Surrogate-model predictions for known or invented materials

We ran ML-r2SCAN meta-GGA on cubic TaRh<sub>3</sub> (space group Pm-3m) and found that its mean linear thermal expansion at 300 K is 7.4 ppm/K.
We ran ML-r2SCAN meta-GGA on ZrTi2Ga9 (space group R-3m) and found that its plasma frequency is 4.05 eV.
We ran ML-r2SCAN meta-GGA on orthorhombic LiZn(TeO<sub>4</sub>)F (space group Pnma) and found that its electron effective mass is 0.49 m_e.
When Si-Ta-O-N glass (cation ratio Si:Ta = 92:8, N/(N+O) = 0.27) is calculated with ML-r2SCAN meta-GGA (remark: a learned potential made the glass), the estimated gap with tail states is 2.65 eV.
We ran ML-r2SCAN with HSE06 band edges on Os in contact with GaN(000-1) (remark: this method failed a lab check) and found that its electron barrier is 1.23 eV.
When C12H9NO4S2 (space group P-1) is calculated with ML-r2SCAN meta-GGA, the electronic permittivity is 3.30.
When cubic Rh<sub>3</sub>MoS<sub>4</sub> (space group P-43m) is calculated with ML-r2SCAN meta-GGA, the plasma frequency is 1.93 eV.
We ran ML-r2SCAN+rVV10 on the trirutile-type Bi<sub>2</sub>MgO<sub>6</sub>(101)/cubic CdTe(110) interface (remark: this method failed a lab check) and found that its work of separation is 1.23 J/m².
When cubic Na<sub>4</sub>FeF<sub>7</sub> (space group F-43m) is calculated with ML-r2SCAN meta-GGA, the hole mass is 23.8 m_e.
When the (013) surface of Sr2Al (space group Pnma) is calculated with ML-r2SCAN meta-GGA, the surface energy is 0.52 J/m2.
We ran ML-r2SCAN meta-GGA on a dilute Au impurity in hexagonal Mg (space group P6<sub>3</sub>/mmc) and found that its heat of solution from its element is -0.94 eV.
When a substitutional F impurity at the O site (FO) in cubic Si(SO<sub>3</sub>)<sub>2</sub> (space group Fm-3c) is calculated with ML-DD-RSH-CAM (remark: further charges may be stable), the transition level above valence band (+1/0) is 3.96 eV.
When I4/mcm BaTe2(112) on P42/mnm MgF2(100) is calculated with ML-r2SCAN+rVV10 with HSE06 band edges, the valence offset (film less substrate) is 6.72 eV.
When Ga on Cd's site in Cd3BeSe4 (space group P-43m) is calculated with ML-r2SCAN+rVV10 with HSE06 band edges (remark: further charges may be stable), the transition level above valence band (0/-1) is 2.24 eV.
We ran ML-r2SCAN+rVV10 on K2Th2ScTe6 (space group C2/m) and found that its plasma frequency is 1.40 eV.
When monoclinic Sr<sub>2</sub>Ag(NbO<sub>4</sub>)<sub>2</sub> (space group C2/m) is calculated with ML-r2SCAN meta-GGA, the hole mass is 2.16 m_e.